We used a machine-learned model to estimate what the named method would give for every value below; these are not calculations or measurements. Some random noise has been added.

[ML-estimated r2SCAN] The segregation energy (dopant energy at the best interface site minus that inside the semiconductor) for Li on Ge(110) with Te at a site normally held by Ge at the interface (remark: an idealized interface) is -2.33 eV.
The table lists the ML-estimated HSE06 interstitial binding energy (relative to the existing neutral cluster and a distant neutral interstitial, positive if bound) for interstitial Fe bound to a vacancy with three C on neighbouring lattice sites in Ge (Fd-3m) as about 3.5 eV.
For the nearest-neighbour configuration of a single Hf interstitial and Ca at a site normally held by Ga in In0.5Ga0.5As, with In and Ga in alternate (001) planes (the real alloy is mostly random) (remark: all defects neutral), the pairwise binding energy expected from ML-estimated HSE06 is 1.4 eV.
When an interstitial Ru atom at the Si3Ge(001) face beneath a layer of amorphous Ta0.8B0.2O2.3 (remark: an idealized interface; a learned potential made the glass) is treated with ML-estimated r2SCAN, the segregation energy (minimum dopant energy over interface sites minus its energy within the semiconductor) is -0.71 eV.
In the ML-estimated HSE06 description of the first-neighbour pair formed by one Fe atom in place of a host Ti atom and a single Pd interstitial in SrTiO3 (I4/mcm), the binding energy (separated minus paired, all defects neutral) is 3.15 eV.
The entry for an extra B atom between lattice sites and a single Si atom replacing Mo on neighbouring sites in bulk 2H-MoS2 records the ML-estimated HSE06 binding energy (separated minus paired, all defects neutral) as 3.6 eV.
Next is the interface between TiN(001) and C49-type TiSi2(001) containing 10.5 H atoms per square nanometre (remark: not checked against measurements), where ML-estimated r2SCAN puts the relaxed work of separation (impurity left on the energetically preferred surface) at 0.5 J/m2.
In the ML-estimated HSE06 description of a defect pair in SiGe with an extra Nb atom between lattice sites next to the Fe interstitial, the pair stabilization energy (energy saved by combining two neutral defects into a neutral complex) is 1.3 eV.
This section concerns an extra F atom between lattice sites at the interface of SiGe(110) with an overlayer of Zr5Ge3 (remark: an idealized interface), whose segregation energy per dopant atom in ML-estimated r2SCAN is -0.9 eV.
